{"formula": "Ac7Sc7SiO23", "sg": "R3c", "xc": "ML-PBE0", "density ρ [g/cm³]": 7.35}
{"formula": "HfTiZnNi6", "sg": "Pm-3m", "xc": "ML-r²SCAN", "density ρ [g/cm³]": 9.7}